Estimated by a model fitted to DFT

{"formula": "β-Si3N4", "case": "complex of a single Zr atom replacing Si and one P atom in place of a host Si atom at nearest-neighbour separation", "xc": "ML-predicted HSE06", "complex binding energy, P_Si(-1) + Zr_Si(-1) → P_Si–Zr_Si(-2) [eV]": 0.77}